1. YMgGaTe4 (I-4): ML-DD-r2SCANH with spin-orbit coupling estimated band gap 1.90 eV